| formula | space group | theory | ion-clamped dielectric constant |
|---|---|---|---|
| NaNi4IBr4O18 | P21/c | ML-HSE06 | 3.25 |
| triclinic Mn₂TiSbO₆ | P1, triclinic | ML-HSE06 | 4.71 |